Please note that all values here are machine-learned estimates of the indicated method's results, not actual calculations or measurements. Some random noise has been added.

For Sb(0001) on calcium hexaboride-structured YB$_{6}$(111) with sulfur at a dose of 3.5e14 cm^-2 trapped beneath the film (remark: this method has passed no lab check, and failed one on pairs that react), the interfacial work of separation (both surfaces relaxed, impurity retained by the one that binds it more strongly) at the ML-predicted r²SCAN+rVV10 level of theory is 0.4 J/m^2.
For the RuAl(110)/CrB-structured TaB(111) junction incorporating 4.9e14 atoms/cm² of fluorine (remark: not checked against measurements), the ML-predicted r2SCAN relaxed work of adhesion is 1.7 J/m^2.
Property: relaxed work of separation; system: the Bi(0001)/matlockite-structured BiOCl(001) boundary decorated with a sheet density of 1.2e15 oxygen atoms per cm² (remark: not checked against measurements); ML-predicted r2SCAN value: 0.1 J/m^2.
Estimated film-substrate work of separation (including relaxation, with the impurity remaining on the surface where it is more stable) for Cr(110) on CrB-structured NbB(111) with a sheet density of 4.9e14 sulfur atoms per cm² trapped beneath the film (remark: this method has passed no lab check, and failed one on pairs that react) (ML-predicted r²SCAN+rVV10): about 2.0 J/m^2.
With ML-predicted HSE06, the incremental binding energy (separate cluster and interstitial minus the combined complex, all neutral) for the defect in elemental silicon-I made by adding an interstitial hafnium atom to a vacancy whose nearest neighbours include four Ga is 2.5 eV.
If ML-predicted HSE06 is used for the dopant-decorated vacancy Ga3V in diamond-cubic Ge (Fd-3m) after capturing the Zn_i defect, the resulting attachment energy (one extra neutral interstitial joining a neutral cluster, positive if bound) is about 3.7 eV.
Modelling a defect pair of an As-for-C substitution and a Ga-for-Si substitution in 3C-carborundum (F4̄3m) with ML-predicted HSE06, one finds that the Eb (neutral defects, positive if bound) is about 2.4 eV.
Next is Pb(111) on X1 oxyorthosilicate-structured La$_{2}$SiO$_{5}$(100) with an amount of carbon equivalent to 0.60 ML between them (remark: not checked against measurements), where ML-predicted r2SCAN puts the work of separation at 0.1 J/m^2.
For one niobium atom in an interstitial position bound to the vacancy-centred GaV cluster in germanium (Ge), the incremental binding energy (separate cluster and interstitial minus the combined complex, all neutral) expected from ML-predicted HSE06 is 2.7 eV.
If you need the dopant segregation energy for an extra sulfur atom between lattice sites sitting between the a-Lu$_{2}$O$_{3}$ film and the Ge(100) surface (remark: an idealized interface; a learned potential made the glass), ML-predicted r2SCAN gives about -1.8 eV.
The ML-predicted HSE06 result for the binding energy (positive if they attract) (between neutral defects) of the Au_i-Na_Ge associate in germanium is about 3.6 eV.
For the complex formed by a C interstitial and Mn at a substitutional site (C_i–Mn_Si) in Si-I, the binding energy (positive if they attract) (between neutral defects) at the ML-predicted HSE06 level of theory is 2.0 eV.
The trapping energy (energy released when the neutral cluster binds one more neutral interstitial) that ML-predicted HSE06 assigns to a monovacancy with one Te substituted in its first shell in diamond cubic Si (#227) after capturing an interstitial scandium atom is 3.09 eV.
